# ML estimates for known or invented materials

With ML-r2SCAN+rVV10, we obtain for bilayer NaSbO$_2$ (remark: this method failed a lab check) a work of adhesion of 0.32 J m⁻². Calculations on bilayer SnSb$_2$Te$_4$ with ML-r2SCAN+rVV10 (remark: this method failed a lab check) yield a work of adhesion of 0.33 J m⁻². Calculations on bilayer TiZrTe$_4$ with ML-r2SCAN+rVV10 (remark: this method failed a lab check) yield a work of adhesion of 0.34 J m⁻². With ML-r2SCAN+rVV10, we obtain for bilayer TaMnTe$_3$ (remark: this method failed a lab check) a work of adhesion of 0.33 J m⁻². With ML-r2SCAN+rVV10, we obtain for bilayer CrO$_2$F$_2$ (remark: this method failed a lab check) a work of adhesion of 0.25 J m⁻². Calculations on bilayer TaFeTe$_3$ with ML-r2SCAN+rVV10 (remark: this method failed a lab check) yield a work of adhesion of 0.33 J m⁻². Calculations on bilayer CdBiSe$_3$ with ML-r2SCAN+rVV10 (remark: this method failed a lab check) yield a work of adhesion of 0.37 J m⁻². With ML-r2SCAN+rVV10, we obtain for bilayer Nb2Se6I (remark: this method failed a lab check) a work of adhesion of 0.29 J m⁻². With ML-r2SCAN+rVV10, we obtain for bilayer CoSiTe (remark: this method failed a lab check) a work of adhesion of 0.46 J m⁻². With ML-r2SCAN+rVV10, we obtain for bilayer CuGa6Zr6H4O2 (remark: this method failed a lab check) a work of adhesion of 0.41 J m⁻². With ML-r2SCAN+rVV10, we obtain for bilayer CdF(OH) (remark: this method failed a lab check) a work of adhesion of 0.55 J m⁻². With ML-r2SCAN+rVV10, we obtain for bilayer AsFeTe3 (remark: this method failed a lab check) a work of adhesion of 0.35 J m⁻².